ML-r2SCAN+D3 gives Ge28As31Se3S38 glass (remark: a learned potential made the glass) a form. energy of -0.1 eV atom⁻¹. ML-r2SCAN+D3 predicts that As11Se29S60 glass (remark: a learned potential made the glass) has a form. energy of 0.0 eV atom⁻¹. ML-r2SCAN+D3 gives Ge34Si22Se44 glass (remark: a learned potential made the glass) a form. energy of -0.1 eV atom⁻¹. ML-r2SCAN+D3 gives Ge21Te79 glass (remark: a learned potential made the glass) a form. energy of 0.1 eV atom⁻¹. ML-r2SCAN+D3 gives Si30Sb70 glass (at.%) (remark: a learned potential made the glass) a form. energy of 0.0 eV atom⁻¹. ML-r2SCAN+D3 gives amorphous Ge22Sb17Se57Ga4 (remark: a learned potential made the glass) a form. energy of -0.2 eV atom⁻¹. ML-r2SCAN+D3 gives amorphous Ga33Sb8Se59 (remark: a learned potential made the glass) a form. energy of -0.5 eV atom⁻¹. ML-r2SCAN+D3 predicts that As6Sb24Te54Se16 glass (remark: a learned potential made the glass) has a form. energy of 0.0 eV atom⁻¹. ML-r2SCAN predicts that Si0.66Y0.17Ta0.17O1.381N0.413 glass (remark: a learned potential made the glass) has a form. energy of -2.6 eV atom⁻¹. ML-r2SCAN gives (MgO)0.497(SiO2)0.466(Y2O3)0.036 glass (remark: a learned potential made the glass) a form. energy of -3.0 eV atom⁻¹. ML-r2SCAN+D3 predicts that Ge47Si35As18 glass (remark: a learned potential made the glass) has a form. energy of -0.2 eV atom⁻¹. ML-r2SCAN gives amorphous Si61Y28Ta11 oxide (remark: a learned potential made the glass) a form. energy of -3.2 eV atom⁻¹. ML-r2SCAN+D3 gives As30Sb23Se47 glass (remark: a learned potential made the glass) a form. energy of -0.1 eV atom⁻¹. ML-r2SCAN gives amorphous S79Sr21 oxide (remark: a learned potential made the glass) a form. energy of -2.3 eV atom⁻¹. ML-r2SCAN predicts that (SiO2)0.473(Y2O3)0.212(MgO)0.267(TiO2)0.048 glass (remark: a learned potential made the glass) has a form. energy of -3.3 eV atom⁻¹. ML-r2SCAN+D3 gives amorphous As33Mg8Se59 (remark: a learned potential made the glass) a form. energy of -0.2 eV atom⁻¹. ML-r2SCAN predicts that Si0.47Sr0.34Ti0.19O0.992N0.446 glass (remark: a learned potential made the glass) has a form. energy of -2.5 eV atom⁻¹. ML-r2SCAN predicts that Ge0.41Y0.31Ta0.28O1.371N0.409 glass (remark: a learned potential made the glass) has a form. energy of -2.4 eV atom⁻¹. ML-r2SCAN+D3 predicts that Sb39Se61 glass (remark: a learned potential made the glass) has a form. energy of -0.2 eV atom⁻¹. ML-r2SCAN predicts that amorphous S96Ti4 oxynitride with 12% N (remark: a learned potential made the glass) has a form. energy of -1.8 eV atom⁻¹. ML-r2SCAN gives Si0.74Sr0.26O1.515N0.15 glass (remark: a learned potential made the glass) a form. energy of -2.8 eV atom⁻¹. ML-r2SCAN+D3 gives Ge14As35Te21S30 glass (remark: a learned potential made the glass) a form. energy of 0.0 eV atom⁻¹. ML-r2SCAN+D3 gives Al22Se78 glass (remark: a learned potential made the glass) a form. energy of -0.3 eV atom⁻¹. ML-r2SCAN+D3 gives Ge27Si22Se11S40 glass (remark: a learned potential made the glass) a form. energy of -0.3 eV atom⁻¹. ML-r2SCAN gives (SiO2)0.601(Ta2O5)0.196(Sc2O3)0.203 glass (remark: a learned potential made the glass) a form. energy of -3.1 eV atom⁻¹. ML-r2SCAN+D3 predicts that Ge4As23Te36Se37 glass (remark: a learned potential made the glass) has a form. energy of 0.0 eV atom⁻¹. ML-r2SCAN gives amorphous Se73Mg23Ti4 oxide (remark: a learned potential made the glass) a form. energy of -1.8 eV atom⁻¹. ML-r2SCAN predicts that Si0.75La0.25O1.711N0.109 glass (remark: a learned potential made the glass) has a form. energy of -3.0 eV atom⁻¹. ML-r2SCAN predicts that Si0.68Sr0.19Ta0.13O0.957N0.612 glass (remark: a learned potential made the glass) has a form. energy of -2.2 eV atom⁻¹. ML-r2SCAN+D3 predicts that Ga10As34Se56 glass (remark: a learned potential made the glass) has a form. energy of -0.2 eV atom⁻¹. ML-r2SCAN+D3 gives amorphous As29Si46Ga25 (remark: a learned potential made the glass) a form. energy of -0.4 eV atom⁻¹. ML-r2SCAN gives (Al2O3)0.493(SiO2)0.284(MgO)0.224 glass (remark: a learned potential made the glass) a form. energy of -3.0 eV atom⁻¹.